Machine-learning estimates, not calculations

At the surrogate r2SCAN+rVV10 level, foordite SnNb2O6(100) grown on wurtzite-derived Mg2PN3(100) shows a work of separation of 1.01 J/m². According to surrogate r2SCAN+rVV10, Pm-3m YPd3(111) on C2/m MnPS3(001) (remark: this method failed a lab check: work of separation) has a work of separation of 1.37 J/m². At the surrogate r2SCAN+rVV10 level, hexagonal PtSb(10-10) grown on tetragonal TiSb2(101) shows a work of separation of 1.24 J/m². At the surrogate r2SCAN+rVV10 level, cubic LuNiSb(110) grown on half-Heusler ZrCoBi(110) shows a work of separation of 3.48 J/m². According to surrogate r2SCAN+rVV10, cubic V3Sb(100) grown on trirutile Bi2MgO6(100) (remark: this method failed a lab check: work of separation) has a work of separation of 6.11 J/m². According to surrogate r2SCAN+rVV10, Pnma Ir3Si4(100) on P63/mmc CuScO2(11-20) (remark: this method failed a lab check: work of separation) has a work of separation of 2.08 J/m². According to surrogate r2SCAN+rVV10, I4/mcm Ir3Si(110) on P6/mmm YB2(11-20) has a work of separation of 5.42 J/m². At the surrogate r2SCAN+rVV10 level, tetragonal Cu2HgSiTe4(110) grown on rhombohedral GeTe(11-20) shows a work of separation of 0.61 J/m². According to surrogate r2SCAN+rVV10, the MnP-structured NiGe(210)/Ga(010) interface (remark: this method has passed no lab check, and failed one on pairs that react) has a work of separation of 1.89 J/m². At the surrogate r2SCAN+rVV10 level, Pm-3m LaCd(100) on Pmn21 Cu2MgSiSe4(010) (remark: this method failed a lab check: work of separation) shows a work of separation of 1.99 J/m². According to surrogate r2SCAN+rVV10, CsCl-type TbZn(100) grown on orthorhombic KO(110) (remark: this method failed a lab check: work of separation) has a work of separation of 2.75 J/m². At the surrogate r2SCAN+rVV10 level, hexagonal CrSi2(10-10) grown on orthorhombic PdP2O6(010) shows a work of separation of 1.45 J/m². According to surrogate r2SCAN+rVV10, C15 NdMg2(100) grown on cubic BaS(100) (remark: this method failed a lab check: work of separation) has a work of separation of 0.88 J/m². At the surrogate r2SCAN+rVV10 level, orthorhombic IrGe(001) grown on hexagonal MoC(10-10) shows a work of separation of 3.2 J/m². At the surrogate r2SCAN+rVV10 level, tetragonal Ni2B(110) grown on hexagonal Ti3Se4(10-10) shows a work of separation of 2.24 J/m². According to surrogate r2SCAN+rVV10, monoclinic SrNb2O6(011) grown on tetragonal RbN3(100) has a work of separation of 0.65 J/m². According to surrogate r2SCAN+rVV10, the CrB-structured VB(101)/Ni(001) interface (remark: this method has passed no lab check, and failed one on pairs that react) has a work of separation of 4.71 J/m². At the surrogate r2SCAN+rVV10 level, delafossite PtCoO2(01-12) grown on cubic Ir3Ge7(110) shows a work of separation of 1.95 J/m². According to surrogate r2SCAN+rVV10, orthorhombic TiSi(110) grown on cubic NaBr(110) (remark: this method failed a lab check: work of separation) has a work of separation of 0.53 J/m². At the surrogate r2SCAN+rVV10 level, tetragonal Cr5B3(001) grown on cubic BeSe(100) (remark: this method failed a lab check: work of separation) shows a work of separation of 2.61 J/m². At the surrogate r2SCAN+rVV10 level, tetragonal Nb3Si2(111) grown on bcc W(110) shows a work of separation of 4.67 J/m². At the surrogate r2SCAN+rVV10 level, trigonal Ta2C(10-10) grown on tetragonal TaP(001) shows a work of separation of 5.74 J/m². According to surrogate r2SCAN+rVV10, P6/mmm CoSn(20-21) on P63/mmc NiSb(10-10) has a work of separation of 1.64 J/m². At the surrogate r2SCAN+rVV10 level, monoclinic La2Si2O7(011) grown on tetragonal Si3Ge(110) [diamond structure (100)] shows a work of separation of 1.35 J/m².